Rough figures, taken from calculations and perturbed at random

* m-HfO2, N_O-F_i complex: approximate HSE06 (remark: N_O–F_i(0) can rearrange into a lower defect; N_O–F_i can rearrange into a lower defect; F_i can rearrange into a lower defect) binding energy (positive if they attract) (N_O(+1) + F_i(-1) → N_O–F_i(0)) 1.19 eV